Machine-learning estimates, not calculations

## c-indium(III) oxide, substitutional C impurity at the In site paired with the In vacancy
surrogate HSE06 results
remark: shallow levels aren't counted
E_CBM - E(+/2+): 1.85 eV

## 4H-SiC (P63mc), Sc on C's site next to Si on C's site
ML-predicted HSE06 results
remark: shallow levels aren't counted
E_CBM - E(0/+): 1.65 eV

## ferroelectric orthorhombic hafnia, substitutional In impurity at the Hf site paired with interstitial H
estimated HSE06 results
remark: shallow levels aren't counted
E_CBM - E(0/+): 5.65 eV

## α-SnO (P4/nmm), Be on Sn's site next to N on O's site
surrogate HSE06 results
remark: shallow levels aren't counted
E_CBM - E(-/0): 0.35 eV

## gallium(III) nitride (GaN), substitutional P impurity at the N site paired with interstitial O
ML-HSE06 results
remark: shallow levels aren't counted
E_CBM - E(2-/0): 0.53 eV

## molybdenite (molybdenum disulphide) (P6₃/mmc), substitutional Ge impurity at the Mo site paired with a substitutional Na impurity at the Mo site
estimated HSE06 results
remark: shallow levels aren't counted
E_CBM - E(2-/-): 0.89 eV

## α-quartz silicon dioxide, substitutional Ag impurity at the Si site paired with a substitutional N impurity at the O site
ML-HSE06 results
remark: shallow levels aren't counted
E_CBM - E(2-/-): 3.49 eV

## β-Ga2O3 (C2/m), Sr on Ga's site next to interstitial O
estimated HSE06 results
remark: shallow levels aren't counted
E_CBM - E(-/0): 2.18 eV

## β-Si3N4 (P63/m), As on N's site next to La on Si's site
ML-HSE06 results
remark: shallow levels aren't counted
E_CBM - E(+/3+): 5.01 eV

## sinoite (disilicon dinitride oxide), substitutional B impurity at the Si site paired with a substitutional Sb impurity at the Si site
ML-HSE06 results
remark: shallow levels aren't counted
E_CBM - E(2-/0): 2.04 eV